Machine-learning estimates for possibly hypothetical materials (not simulated directly)

PbBi2F8 (C2/m) was studied in ML-r²SCAN, where its CBM effective mass equals 1.2 mₑ.
Pb3Al2MoO8 (I-4m2) was studied in ML-r²SCAN+U, where its CBM effective mass equals 0.9 mₑ.